1. CaRh4S8 (space group P21): ML-r2SCAN estimated bandgap 0.5 eV
2. R-3m CdCl2(0001) on R-3m NaRhO2(10-14): ML-r2SCAN+rVV10 (remark: this method failed a lab check) work of separation 0.4 J/m^2
3. amorphous Ge46Se36Te18: ML-r2SCAN+D3 (remark: a learned potential made the glass) formation energy per atom (ΔE_f) -0.1 eV/atom
4. Ca2Nd8InBi12 (space group C2/m), (20-1) face: an ML model of the study of adsorption in HSE06 (starting from r2SCAN's structures) adsorption energy E_ads of CO calculated with the HSE06 hybrid functional -0.6 eV
5. interface between crystalline Zr3TiC4 and a-Al2O3, with 4.5 interfacial O atoms per nm²: ML-r2SCAN (remark: a learned potential made the glass; this method failed a lab check) effective work function (EWF) 3.7 eV
6. BaLaHf4Rh10 (space group Immm): ML-r2SCAN K_0 133 GPa
7. melt-quenched amorphous Se-As-Te (18 at.% As and 7 at.% Te, balance Se): ML-r2SCAN+rVV10 (remark: a learned potential made the glass) density (d) 4.4 g/cm3
8. Sr14Zr3Sb7Se14O16 (space group C2/m): ML-r2SCAN K_0 56 GPa
9. Sb(0001) on AlF3(11−20) (rhombohedral trifluoride structure): ML-r2SCAN+rVV10 with HSE06 band edges n-type barrier height 1.6 eV
10. Hf8Al2Fe13Pb (space group P4mm): ML-PBEsol + spin-orbit coupling electrical resistivity at 300 K 62 uOhm cm
11. La4DySb2Se (space group P4/mmm): ML-r2SCAN+rVV10 plasma energy 3.2 eV
12. Pt on ZnO(10-10): ML-r2SCAN with HSE06 band edges (remark: this method failed a lab check) n-type barrier height 0.6 eV